ML estimates for possibly hypothetical materials.

ML-r2SCAN gives Cu2CdGeTe2S2 [Fmm2] (at 300 K) an isotopically pure lattice thermal conductivity of 3.2 W/(m K).
ML-r2SCAN+rVV10 predicts that Nb4FeRu3S16 [No. 174] has a formation energy of -0.9 eV per atom.
ML-r2SCAN with HSE06 band edges predicts that Al substituting for Zn (Al_{Zn}) in ordered Mg0.5Zn0.5O [No. 156] (remark: further charges may be stable) has a transition level above valence band (+1/0) of 3.5 eV.
ML-r2SCAN+rVV10 predicts that Bi8As2Se6O9 [No. 2] has a hole mass of 1.6 m_e.
ML-r2SCAN predicts that a neutral Mn vacancy in Mn3GaSc [R-3m] (Mn-rich) has a formation energy of 1.2 eV.
ML-r2SCAN with HSE06 band edges gives Tb substituting for Pa (Tb_{Pa}) in Rb3Pa2UAs6 [No. 81] (remark: further charges may be stable; 4f levels left out) a transition level above valence band (+1/0) of 0.3 eV.
ML-PBEsol gives the (010) surface plane of Ba3RhZn2 [No. 63] a surface energy of 0.3 J/m².
ML-r2SCAN predicts that amorphous In36Sn33Te31 oxide (remark: a learned potential made the glass) has a static dielectric constant of 16.
ML-r2SCAN predicts that ordered Sr2Hf0.5Ti0.5SnO6 [No. 225] has a shear modulus of 106 GPa.
ML-r2SCAN+rVV10 predicts that a tetragonal MnIr(110)/hexagonal NiSb(10-10) junction (remark: this method failed a lab check) has a work of separation of 2.7 J/m².
ML-r2SCAN+rVV10 gives K3Be3P4S16 [P21] an estimated band gap of 1.5 eV.
ML-r2SCAN gives glassy Fe89B5Co6 (remark: a learned potential made the glass) a density of 7.6 g/cm³.